Compound & Case & Functional & Impurity solution energy relative to its pure element [eV] \\
\hline
Ag (metallic silver) & dilute-limit Hf incorporation & ML-r2SCAN & 0.55 \\